ML-r²SCAN gives La<sub>14</sub>MgSn (P3m1) a shear modulus μ of 15.1 GPa.
ML-r2SCAN+rVV10 gives P6<sub>3</sub>/mmc SrCuAs(10-10)/Pnma YCuS<sub>2</sub>(001), fit 2 (remark: this method failed a lab check) an ideal work of separation (W<sub>sep</sub>) of 0.73 J/m2.
ML-r²SCAN gives La5W2Ag2 (Cmce) a Drude plasma frequency of 2.22 eV.
ML-r2SCAN+rVV10 gives the Pt(100)/1L-MoS<sub>2</sub> junction an unrelaxed W<sub>sep</sub> of 1.68 J/m2.